Q: What does ML-r²SCAN give for Sr8GeZn2 in C2/m, no. 12?
A: The predicted bandgap is 0.00 eV.